These calculated values have been blurred a little, so none is exact.

For a system consisting of Al on Ga's site next to Sn on Ga's site in InGaZnO4 (P2/m, an ordered alloy), the approximate HSE06 pair binding energy for neutral defects (positive = bound) is about 0.3 eV.
If you need the pair binding energy for neutral defects (positive = bound) for a substitutional bismuth impurity paired with an interstitial nickel atom in diamond cubic elemental silicon (Fd-3m), approximate HSE06 gives -0.42 eV.
In this work, the pair binding energy for neutral defects (positive = bound) for a calcium atom occupying a gallium lattice site paired with an oxygen monovacancy in monoclinic gallium sesquioxide at the approximate HSE06 level is about 1.9 eV.
With the approximate HSE06 functional, the pair binding energy for neutral defects (positive = bound) for a lanthanum atom occupying a zirconium lattice site paired with a silicon atom occupying a zirconium lattice site in monoclinic zirconium(IV) oxide (P2$_{1}$/c) works out to about 1.41 eV.
If you need the pair binding energy for neutral defects (positive = bound) for a lanthanum atom occupying a hafnium lattice site paired with an yttrium atom occupying a hafnium lattice site in ferroelectric orthorhombic hafnium(IV) oxide, approximate HSE06 gives 0.55 eV.
